# Properties predicted by machine learning for known or invented materials (not calculations)

ML-r2SCAN run on ordered Zr0.5Ti1.5Mg (P4mm) finished: formation energy = 0.04 eV/atom
ML-r²SCAN+rVV10 with HSE06 band edges run on RbTmS2(10-14) (R-3m) on top of AgAlS2(101) (I-42d) (remark: 4f levels left out) finished: valence offset (film less substrate) = 0.08 eV
ML-r²SCAN with hybrid band edges run on a-NbBO4/4H-SiC insulator-semiconductor interface (remark: a learned potential made the glass; this method failed a lab check) finished: electron barrier = 0.25 eV
ML-r²SCAN and PBEsol+U run on mercury zinc sulfide Hg5Zn7S12 (P21) finished: static dielectric constant = 13.5
ML-r2SCAN run on manganese aluminum oxide Mn2AlO6 (P-31m) finished: shear modulus = 127 GPa
ML-r2SCAN run on Pr4Nb8SnTe6O45 (P-1) finished: mean linear thermal expansion at 300 K = 4.9 ppm/K
an ML model of a dielectric-dependent hybrid+SOC run on LaAl0.75Sc0.25O3/Ba0.5Sr0.5TiO3 heterojunction on a (001) GdScO3 substrate (remark: this method failed a lab check) finished: electron barrier from the first layer into the second = -2.47 eV
ML-HSE06 run on Zn2CaSrBr4Cl4 (P21) finished: electronic permittivity = 2.98
ML-r²SCAN+rVV10 run on P(010) (Cmce) deposited on Sc2Si2O7(110) (C2/m) (remark: this method failed a lab check) finished: work of separation = 0.31 J/m²
an ML model of the study of a defect (r²SCAN, against HSE06's band edges) run on scandium sulfide Sc2S3 (Fddd), Ti_Sc center (remark: further charges may be stable) finished: defect's formation energy in mid-gap, under the growth that favours it = -0.19 eV
ML-r²SCAN+rVV10 with HSE06 band edges run on Ca(110) (Fm-3m) on top of LaCuOS(102) (P4/nmm) (remark: this method failed a lab check) finished: electron barrier = 0.73 eV
ML-r²SCAN+rVV10 run on AlSc2GeTe5 (Cmc21) finished: estimated band gap = 0.00 eV
ML-r2SCAN run on a-La15.8Zr13.8Al9.9O49.7N10.9 (remark: a learned potential made the glass) finished: static dielectric constant = 21.9
ML-r2SCAN run on zirconium platinum gallium arsenide Zr2Pt2GaAs (I-42d), at 300 kelvin finished: isotopically pure lattice thermal conductivity = 10.9 W/(m K)
ML-r²SCAN+rVV10 with HSE06 band edges run on monolayer α-In2Se3 (tetrahedral In down) on Ti(11-20) (remark: this method failed a lab check) finished: electron barrier = 0.40 eV
ML-r2SCAN run on manganese palladium scandium boride Mn2PdSc2B2 (Cmmm), (170) facet finished: surface energy = 1.95 J/m2